ML estimates for materials that may not exist (not first-principles results).

Q: What does ML-r2SCAN+rVV10 give for C12H12Cu3N8 (P-1)?
A: The VB1–VB2 splitting in the spin channel of the VBM is 0.025 eV.